* crystalline Zr3VN4 electrode on ZrO2: ML-DFT-r2SCAN (remark: a learned potential made the glass; this method failed a lab check) metal gate effective work function 3.50 eV
* intermetallic Mg3Bi2 [P42/nmc, No. 137]: ML-DFT-r2SCAN m_h* 0.42 mₑ
* magnesium oxide (Mg2O3) [R-3c, No. 167], O_i center: ML-DD-RSH-CAM (remark: further charges may be stable) E(1+/0) - E_VBM 2.11 eV
* amorphous In0.83Sb0.17: ML-r2SCAN with HSE06's shift (remark: a learned potential made the glass; this method failed a lab check) predicted E_Tauc 0.72 eV
* crystalline MoNb electrode on Al2O3: ML-DFT-r2SCAN (remark: a learned potential made the glass; this method failed a lab check) metal gate effective work function 4.11 eV
* MgZr electrode on HfSiO4: ML-DFT-r2SCAN (remark: a learned potential made the glass; this method failed a lab check) metal gate effective work function 3.70 eV
* lithium gallium selenide (LiGaSe2) [Pmc21, No. 26]: ML-r2SCAN+rVV10 m_h* 0.92 mₑ
* barium cerium ruthenium oxide (Ba4CeRu3O12) [R-3m, No. 166]: ML-DFT-r2SCAN E_form -2.40 eV atom⁻¹
* N4SiZr2 [Pmma, No. 51], (001) slab: ML-DFT-r2SCAN WF 5.24 eV
* amorphous As0.18Sb0.13Te0.32Se0.37: ML-r2SCAN+rVV10 (remark: a learned potential made the glass) formation energy 0.00 eV atom⁻¹
* amorphous In0.09Si0.42Se0.49: ML-r2SCAN+rVV10 (remark: a learned potential made the glass) formation energy -0.24 eV atom⁻¹
* Ag21O30Pd7SiY7 [P2/m, No. 10]: ML-DFT-r2SCAN E_form -1.37 eV atom⁻¹
* lanthanum bismuth selenide (La5Bi4Se) [Immm, No. 71]: ML-r2SCAN+rVV10 E_form -1.49 eV atom⁻¹
* amorphous B0.22C0.78 (3.084 g/cm3): ML-r2SCAN+rVV10 (remark: a learned potential made the glass) formation energy 0.57 eV atom⁻¹
* C6H10 [P-1], C vacancy: ML-r2SCAN with HSE06 band edges (remark: further charges may be stable) E(0/1−) - E_VBM 4.61 eV
* strontium tungsten oxide (Sr7W4O19) [C2/m, No. 12], Mn_W center: an ML model of the study of a defect (r2SCAN, against HSE06's band edges) (remark: further charges may be stable) defect formation energy at mid-gap under the most favorable growth conditions 0.95 eV
* crystalline MoTc on amorphous HfO2: ML-DFT-r2SCAN (remark: a learned potential made the glass) work per unit area to separate the interface without relaxation 2.55 J/m^2
* Pm-3m NbIr3(100) on Cc Cu2SiS3(010): ML-r2SCAN+rVV10 with HSE06 band edges (remark: this method failed a lab check) φ_Bn 1.38 eV
* Pd(111) on a TiO2-terminated SrTiO3(001) (cubic perovskite structure) substrate: ML-r2SCAN+rVV10 (remark: this method failed a lab check) interface separation energy 1.38 J/m^2
* amorphous silicon boron magnesium aluminum oxynitride (B/(Si+B+Mg+Al) = 0.22, Mg/(Si+B+Mg+Al) = 0.18, Al/(Si+B+Mg+Al) = 0.1, N/(N+O) = 0.35): ML-r2SCAN+rVV10 (remark: a learned potential made the glass) material density 2.62 g cm⁻³
* crystalline MoAlN2 electrode on HfO2, interfacial oxygen 2 nm⁻²: ML-DFT-r2SCAN (remark: a learned potential made the glass; this method failed a lab check) metal gate effective work function 4.22 eV
* KNbO3/SrZrxHf1−xO3 (x = 0.75), (001) orientation, at the in-plane lattice constant of NdScO3: an ML model of a dielectric-dependent hybrid with spin–orbit coupling (remark: this method failed a lab check) band offset CBM(SrZr0.75Hf0.25O3) − CBM(KNbO3) 2.61 eV
* magnesium tungsten oxide (MgWO4) [P2/c, No. 13], W_i center, at the chemical potential limit most favorable to the defect: ML-r2SCAN with HSE06 band edges (remark: further charges may be stable) formation energy with the Fermi level at midgap 0.91 eV
* BiHf4O2Te [P2/m, No. 10]: ML-r2SCAN+rVV10 predicted E_g 0.00 eV